Estimated by a model fitted to DFT

Q: What does ML-estimated HSE06 hybrid DFT give for a Ge atom occupying a Si lattice site neighboring a Ni interstitial defect (Ge$_\text{Si}$–Ni$_\text{i}$) in 4H-silicon carbide (remark: shallow levels aren't counted)?
A: The acceptor ionization energy (-/0) is 3.01 eV.

Q: What does ML-predicted HSE06 hybrid DFT give for a C atom occupying a N lattice site neighboring a Sn atom occupying a Si lattice site (C$_\text{N}$–Sn$_\text{Si}$) in beta-silicon nitride (space group P6$_{3}$/m) (remark: shallow levels aren't counted)?
A: The ε(0/+) − E$_{v}$ is 1.29 eV.

Q: What does estimated HSE06 hybrid DFT give for a Li atom occupying an Al lattice site neighboring a Li interstitial defect (Li$_\text{Al}$–Li$_\text{i}$) in w-aluminum nitride (remark: shallow levels aren't counted)?
A: The ε(0/+) − E$_{v}$ is 0.58 eV.

Task: estimate the ML-HSE06 hybrid DFT result for a vacancy of Si next to interstitial N in α-quartz SiO2 (space group P3221) (remark: shallow levels aren't counted).
Answer: ε(0/+) − E$_{v}$ 2.67 eV

Q: What does ML-HSE06 hybrid DFT give for a substitutional Sb atom neighboring a substitutional Si atom (Sb$_\text{C}$–Si$_\text{C}$) in cubic diamond (carbon) (remark: shallow levels aren't counted)?
A: The ε(-/+) − E$_{v}$ is 5.03 eV.

Task: estimate the surrogate HSE06 hybrid DFT result for interstitial K next to interstitial O in h-BN (space group P63/mmc) (remark: shallow levels aren't counted).
Answer: ε(-/+) − E$_{v}$ 2.19 eV

Task: estimate the ML-estimated HSE06 hybrid DFT result for a C atom occupying a S lattice site neighboring a Li interstitial defect (C$_\text{S}$–Li$_\text{i}$) in 2H-molybdenum disulfide (remark: shallow levels aren't counted).
Answer: acceptor ionization energy (-/0) 0.53 eV

Task: estimate the ML-HSE06 hybrid DFT result for a P atom occupying an Al lattice site neighboring a N interstitial defect (P$_\text{Al}$–N$_\text{i}$) in alpha-alumina (space group R-3c) (remark: shallow levels aren't counted).
Answer: ε(2+/3+) − E$_{v}$ 1.81 eV

Q: What does ML-HSE06 hybrid DFT give for a C interstitial defect neighboring a Cl interstitial defect (C$_\text{i}$–Cl$_\text{i}$) in diamond cubic silicon (space group Fd-3m) (remark: shallow levels aren't counted)?
A: The ε(0/+) − E$_{v}$ is 0.46 eV.

Q: What does estimated HSE06 hybrid DFT give for Re on Zr's site next to interstitial H in HfZrO4 (space group Pc) (an ordered alloy) (remark: shallow levels aren't counted)?
A: The ε(3-/2-) − E$_{v}$ is 4.96 eV.

Q: What does estimated HSE06 hybrid DFT give for a substitutional C atom neighboring a Fe interstitial defect (C$_\text{Ge}$–Fe$_\text{i}$) in diamond-cubic germanium (remark: shallow levels aren't counted)?
A: The ε(0/+) − E$_{v}$ is 0.47 eV.

Q: What does ML-predicted HSE06 hybrid DFT give for antisite O on the N sublattice neighboring a K interstitial defect (O$_\text{N}$–K$_\text{i}$) in sinoite (disilicon dinitride oxide) (remark: shallow levels aren't counted)?
A: The ε(2-/0) − E$_{v}$ is 5.27 eV.